Machine-learning estimates, not calculations

rutile SnO2, 1NN complex of the Zn-on-Sn substitution with the Be_Sn substitutional defect
functional: ML-HSE06
pair binding energy at total charge -3: -0.1 eV

Al2O3 in R-3c, Fe on interstitial sites with charge 0, corundum
functional: ML-r2SCAN
long-range migration barrier: 2.2 eV

w-AlN, arsenic substituting for nitrogen paired with magnesium on the aluminum site
functional: surrogate HSE06
remark: shallow levels aren't counted
thermodynamic +3/+2 level above the valence band: 0.66 eV

o-HfO2 in Pca21, As_O-V_Hf pair
functional: ML-estimated HSE06
binding energy (positive if they attract) (As_O(+3) + v_Hf(-2) → As_O–v_Hf(+1)): 6.4 eV

Hf0.5Zr0.5O2 in hafnia's polar orthorhombic form, with Hf and Zr in alternate (001) planes, P_O-Sb_Hf pair
functional: surrogate HSE06
remark: shallow levels aren't counted
position of the 0/-2 level above the VBM: 4.26 eV

quartz-type GeO2, first-neighbour pair formed by the Ta-on-Ge substitution and one Na atom in an interstitial position
functional: estimated HSE06
binding energy (positive if they attract) (Ta_Ge(+1) + Na_i(+1) → Ta_Ge–Na_i(+2)): -0.54 eV

β-Ga2O3 in C2/m, Se_O-W_Ga pair
functional: surrogate HSE06
remark: shallow levels aren't counted
transition level above valence band (+7/+5): 0.02 eV

diamond cubic Si in Fd-3m, complex of one Sr atom in place of a host Si atom and the C_Si substitutional defect at nearest-neighbour separation
functional: ML-estimated HSE06
fixed-charge binding energy (q = 0): 1.42 eV